{"compound": "Ba2GaAlSe5", "space_group": "Cmc21, #36", "system": "T = 300 K", "method": "ML-r2SCAN+rVV10", "percentage contribution of tunneling to thermal conductivity": 18}
{"compound": "MgMnHfS4", "space_group": "Imma", "system": "at 300 K", "method": "ML-DFT (r2SCAN)", "percentage contribution of tunneling to thermal conductivity": 7}
{"compound": "Bi(CO3)(OH)", "space_group": "P212121, #19", "system": "T = 300 K", "method": "ML-DFT (r2SCAN)", "percentage contribution of tunneling to thermal conductivity": 30}
{"compound": "InAl(BO3)2", "space_group": "C2, #5", "system": "T = 300 K", "method": "ML-DFT (r2SCAN)", "percentage contribution of tunneling to thermal conductivity": 3}
{"compound": "Li2Nb2SiGeO10", "space_group": "P21/c, #14", "system": "T = 300 K", "method": "ML-DFT (r2SCAN)", "percentage contribution of tunneling to thermal conductivity": 21}
{"compound": "BaMg6O11", "space_group": "P63/mmc, #194", "system": "T = 300 K", "method": "ML-r2SCAN+U", "percentage contribution of tunneling to thermal conductivity": 9}
{"compound": "Mg2Mo3O8", "space_group": "P-1, #2", "system": "T = 300 K", "method": "ML-r2SCAN+U", "percentage contribution of tunneling to thermal conductivity": 3}
{"compound": "LiBO2", "space_group": "R-3c, #167", "system": "T = 300 K", "method": "ML-DFT (r2SCAN)", "percentage contribution of tunneling to thermal conductivity": 10}
{"compound": "NaPrTe2", "space_group": "I213, #199", "system": "T = 300 K", "method": "ML-r2SCAN+rVV10", "percentage contribution of tunneling to thermal conductivity": 10}
{"compound": "Sr2BiIn3O8", "space_group": "R3m, #160", "system": "T = 300 K", "method": "ML-DFT (r2SCAN)", "percentage contribution of tunneling to thermal conductivity": 7}
{"compound": "Y2HfAl2Ga2O11", "space_group": "P4/mmm, #123", "system": "T = 300 K", "method": "ML-DFT (r2SCAN)", "percentage contribution of tunneling to thermal conductivity": 15}
{"compound": "Au2ZnSiTe3S", "space_group": "Cm, #8", "system": "T = 300 K", "method": "ML-DFT (r2SCAN)", "percentage contribution of tunneling to thermal conductivity": 13}
{"compound": "SrSO4", "space_group": "P21/c, #14", "system": "T = 300 K", "method": "ML-DFT (r2SCAN)", "percentage contribution of tunneling to thermal conductivity": 20}
{"compound": "orthorhombic Gd2TiO5", "system": "T = 300 K", "method": "ML-DFT (r2SCAN)", "percentage contribution of tunneling to thermal conductivity": 8}
{"compound": "AcMg2TaTi2O10", "space_group": "Pnc2, #30", "system": "T = 300 K", "method": "ML-DFT (r2SCAN)", "percentage contribution of tunneling to thermal conductivity": 22}
{"compound": "Ca2Gd(BO3)2Cl", "space_group": "P21/m, #11", "system": "T = 300 K", "method": "ML-DFT (r2SCAN)", "percentage contribution of tunneling to thermal conductivity": 25}
{"compound": "BaAl2F8", "space_group": "P-43m, #215", "system": "T = 300 K", "method": "ML-DFT (r2SCAN)", "percentage contribution of tunneling to thermal conductivity": 20}
{"compound": "Sr4SbNSe", "space_group": "Cmcm, #63", "system": "T = 300 K", "method": "ML-r2SCAN+rVV10", "percentage contribution of tunneling to thermal conductivity": 10}
{"compound": "CdSnSbP", "space_group": "Cc, #9", "system": "T = 300 K", "method": "ML-r2SCAN+rVV10", "percentage contribution of tunneling to thermal conductivity": 1}
{"compound": "CdMnGe2O6", "space_group": "C2/c, #15", "system": "T = 300 K", "method": "ML-r2SCAN+U", "percentage contribution of tunneling to thermal conductivity": 9}
{"compound": "YBiTe3", "space_group": "P21/m", "system": "at 300 K", "method": "ML-r2SCAN+rVV10", "percentage contribution of tunneling to thermal conductivity": 6}
{"compound": "Mn3SbTe2", "space_group": "Cm, #8", "system": "T = 300 K", "method": "ML-DFT (r2SCAN)", "percentage contribution of tunneling to thermal conductivity": 4}
{"compound": "RbAlTlGaTe4", "space_group": "I4/mcm", "system": "at 300 K", "method": "ML-r2SCAN+rVV10", "percentage contribution of tunneling to thermal conductivity": 14}
{"compound": "SiBiB5O11", "space_group": "Pnma", "system": "at 300 K", "method": "ML-DFT (r2SCAN)", "percentage contribution of tunneling to thermal conductivity": 14}
{"compound": "AgGeTaO5", "space_group": "P21/c, #14", "system": "T = 300 K", "method": "ML-DFT (r2SCAN)", "percentage contribution of tunneling to thermal conductivity": 29}
{"compound": "KNa3Nd4O8", "space_group": "Pm, #6", "system": "T = 300 K", "method": "ML-DFT (r2SCAN)", "percentage contribution of tunneling to thermal conductivity": 20}
{"compound": "CuBi7Se11", "space_group": "Imm2", "system": "at 300 K", "method": "ML-DFT (r2SCAN)", "percentage contribution of tunneling to thermal conductivity": 33}
{"compound": "BaSrPd3O8", "space_group": "R-3m, #166", "system": "T = 300 K", "method": "ML-r2SCAN+U", "percentage contribution of tunneling to thermal conductivity": 4}
{"compound": "CaDy2S4", "space_group": "Pnma, #62", "system": "T = 300 K", "method": "ML-DFT (r2SCAN)", "percentage contribution of tunneling to thermal conductivity": 7}
{"compound": "Cu3Ag3P2Se8", "space_group": "Amm2, #38", "system": "T = 300 K", "method": "ML-DFT (r2SCAN)", "percentage contribution of tunneling to thermal conductivity": 39}
{"compound": "VCu2O4", "space_group": "C2/c, #15", "system": "T = 300 K", "method": "ML-DFT (r2SCAN)", "percentage contribution of tunneling to thermal conductivity": 7}
{"compound": "LiInAs2O7", "space_group": "P21, #4", "system": "T = 300 K", "method": "ML-r2SCAN+U", "percentage contribution of tunneling to thermal conductivity": 15}